Learned estimates of DFT results for real and hypothetical materials (not simulated directly).

[ML-r2SCAN+U and HSE06] Cd1 Cu2 O4 (space group I41/a): static dielectric constant = 11.7
[ML-r2SCAN+rVV10] monolayer WS2 on Ru(0001): unrelaxed separation energy per unit area = 1.48 J/m^2
[ML-r2SCAN+rVV10] a-Ta12As9S79 (at.%) (remark: a learned potential made the glass): energy of formation = -0.22 eV atom⁻¹
[ML-r2SCAN+rVV10] amorphous Sn86In7W7 oxide (remark: a learned potential made the glass): Young modulus = 120 GPa
[ML-r2SCAN with HSE06's shift] a-Si0.97Nb0.03O1.465N0.366 (remark: a learned potential made the glass; this method failed a lab check): estimated E_Tauc = 4.43 eV
[ML-r2SCAN+rVV10 with HSE06 band edges] Hg1 Se4 Zn3 (space group Pmn21), N incorporated on the Se sublattice, in the growth limit that most favours this defect (remark: further charges may be stable): formation energy (E_F = E_g/2) = 3.11 eV
[ML-r2SCAN] Cl1 O1 Sr1 (space group Cmce): hole eff. mass = 2.12 m0
[ML-r2SCAN on a learned potential's paths] B3 F1 Hg5 O9 (space group Cm), F hopping between interstitial positions, ion charge: -1, path: the easiest: migration energy ΔE_m = 0.45 eV
[ML-HSE06] Hg1 Mg4 Se5 (space group R3m), interstitial Se (remark: further charges may be stable): (+1/0) level relative to the valence band maximum = 0.38 eV
[ML-r2SCAN] H1 N1 Na4 O5 (space group Pnma) (remark: without LO-TO splitting): top zone-centre optical mode = 3773 cm^-1
[ML-r2SCAN] a-SiO2/a-HfO2 (oxide layer: 50% Tm + 50% Al) (remark: a learned potential made the glass; this method failed a lab check; the HfO2 is largely crystalline): ΔV_th = -0.092 V
[ML-r2SCAN] B3 Ge1 W2(110) surface (space group Cmcm): work function φ = 4.74 eV